Formula  Functional  Remark  Elastic modulus (E) [GPa]
amorphous Ti35As34In31 oxide  ML-r2SCAN+rVV10  a learned potential made the glass  87